Estimates from a network trained on simulations for known or invented materials.

Crystal; Space group; Functional; ħω_p [eV]
Ge1 In1 La1 Mg2; I4mm; ML-DFT-r2SCAN; 3.7
PaInSn3; P21/m; ML-DFT-r2SCAN; 3.2